Formula, Space group, Functional, Predicted band gap Eg [eV]
ZnB7SbAs2P6, "P212121, no. 19", ML-hybrid DFT (HSE06), 1.26